These calculated values have been blurred a little, so none is exact

Compound & Space group & System & Functional & Remark & Result \\
\hline
monoclinic ZrO2 & - & Ca replacing a Zr atom next to Si on the Zr site & approximate HSE06 & some electrons of Ca_Zr–Si_Zr(-3) may be the host's own & fixed-charge binding energy for Ca_Zr(-2) + Si_Zr(-1) → Ca_Zr–Si_Zr(-3) 0.16 eV \\
SiC & F-43m & 0 state of vacancy-mediated Bi_Si (V_Si partner), 3C, unpaired electrons: 1 & approximate r2SCAN & The lowest form's or the saddle's largest moves, in the smaller cell and then in HSE06, add up to over 0.8 Å, so HSE06's value is less sure & migration barrier (in all three dimensions) 5.58 eV \\
zinc-blende AlAs & F-43m & Be on Al's site next to a vacancy of Al & approximate HSE06 & Be_Al–v_Al can rearrange into a lower defect; v_Al can rearrange into a lower defect & binding energy (positive if they attract) (Be_Al(-1) + v_Al(-1) → Be_Al–v_Al(-2)) -0.08 eV \\
anatase TiO2 & - & first-neighbour pair formed by one N atom in place of a host O atom and substitutional N on the O site & approximate HSE06 & N_O–N_O(+8) has rearranged away from the named sites; N_O–N_O(+8) may not be converged; N_O–N_O(+6) may not be converged; a level of N_O–N_O may be missing & transition level above valence band (+8/+6) 0.7 eV \\
cubic diamond (C) & - & complex of the carbon vacancy and interstitial hydrogen & approximate HSE06 & - & stabilization energy of the pair in v_C(0) + H_i(0) → v_C–H_i(0) 6.12 eV \\
α-GaN & - & Fe substituting for Ga adjacent to an extra Be atom between lattice sites & approximate HSE06 & - & E(+1/0) − E_VBM 3.06 eV \\
β-Ga2O3 & C2/m & C on O's site next to In on Ga's site & approximate HSE06 & - & binding energy (positive if they attract) (C_O(+3) + In_Ga(0) → C_O–In_Ga(+3)) -0.57 eV \\
monoclinic HfO2 & P21/c & Ca_Hf substitutional defect next to C on the O sublattice & approximate HSE06 & the host may rearrange around C_O–Ca_Hf(+4) & thermodynamic +4/+2 level above the valence band 2.32 eV \\
corundum (Al2O3) & - & C_Al-V_O complex & approximate HSE06 & C_Al–v_O(+3) may not be converged; C_Al–v_O can rearrange into a lower defect & energy gain upon C_Al(+1) + v_O(+2) → C_Al–v_O(+3) 0.43 eV \\
Sc2O3 & Ia-3 & Pt_i, q = 0, bixbyite & approximate r2SCAN & - & migration barrier (in all three dimensions) 1.03 eV \\
wurtzite AlN & - & Be on Al's site next to Zr on Al's site & approximate HSE06 & - & fixed-charge binding energy for Be_Al(0) + Zr_Al(+1) → Be_Al–Zr_Al(+1) 0.39 eV \\
orthorhombic Si2N2O & - & complex of the Al_Si substitutional defect and P on the Si sublattice at nearest-neighbour separation & approximate HSE06 & some electrons of P_Si(-3) may be the host's own & binding energy when E_F lies at the conduction band's bottom -1.18 eV \\
GaAs & F-43m & Mg_Ga-V_Ga pair with charge -4, zinc-blende & approximate HSE06 & The guest and the vacancy have formal charges of one sign, so they may repel, and be kept together only by the definition; In r2SCAN a form with the empty site further from the guest, or the host further rearranged, lies up to 0.2 eV below the lowest compact form; The r2SCAN search in 216 sites also met a path whose top is at only about 1.8 eV & diffusion barrier (in all three dimensions) 1.86 eV \\
hexagonal La2O3 & - & N on O's site & approximate HSE06 & the host may rearrange around N_O(+2) & transition level above valence band (+2/0) 1.21 eV \\
BN & - & substitutional S on the N sublattice diffusing with a N vacancy in the +2 charge state, zinc-blende & approximate r2SCAN & - & energy barrier for diffusion (excluding formation) (in all three dimensions) 7.45 eV \\
Si-I & - & first-neighbour pair formed by an interstitial Cl atom and Bi on the Si sublattice & approximate HSE06 & - & equilibrium binding energy at the conduction band's bottom 0.79 eV \\
Hf0.5Zr0.5O2 in hafnia's polar orthorhombic form, with Hf and Zr in alternate (001) planes & - & Zr monovacancy directly beside Ta substituting for Hf & approximate HSE06 & Ta_Hf–v_Zr(+1) can rearrange into a lower defect; the host may rearrange around Ta_Hf–v_Zr(+1); Ta_Hf–v_Zr can rearrange into a lower defect; v_Zr(0) can rearrange into a lower defect; the host may rearrange around v_Zr(0); v_Zr can rearrange into a lower defect & energy lowering upon pairing, Ta_Hf(+1) + v_Zr(0) → Ta_Hf–v_Zr(+1) 0.31 eV \\
bulk 2H-MoS2 & - & P on the S site next to Ta on the Mo site & approximate HSE06 & - & thermodynamic 0/-1 level above the valence band 0.27 eV \\
SiGe, ordered as zinc blende (the real alloy is random) & - & vacant Si site as a nearest neighbour of one As atom in place of a host Si atom & approximate HSE06 & As_Si–v_Si(0) can rearrange into a lower defect; As_Si–v_Si(-1) can rearrange into a lower defect & 0/-1 ionization level above the VBM 0.88 eV \\
alpha-quartz SiO2 & P3221 & nearest-neighbour configuration of a single Na interstitial and a single Ge atom replacing Si & approximate HSE06 & - & pair binding energy at total charge +1 -0.15 eV \\
2H-WS2 & P63/mmc & nearest-neighbor pair of an O atom occupying a S site and a Cl atom occupying a S site & approximate HSE06 & - & defect-pair binding energy for Cl_S(+1) + O_S(0) → Cl_S–O_S(+1) 0.02 eV \\
SnO2 & P42/mnm & interstitial Au atoms [+1], rutile & approximate r2SCAN & - & activation energy for migration (along [0 0 1]) 0.21 eV \\
zinc-blende GaP & - & complex of Cd at a site normally held by Ga and the P monovacancy at nearest-neighbour separation & approximate HSE06 & v_P can rearrange into a lower defect & binding energy (positive if they attract) (Fermi level at mid-gap) 1.25 eV \\
fluorite CaF2 & - & La atom at an interstitial site in charge state +3 & approximate r2SCAN & - & energy barrier for diffusion (excluding formation) (in all three dimensions) 3.77 eV \\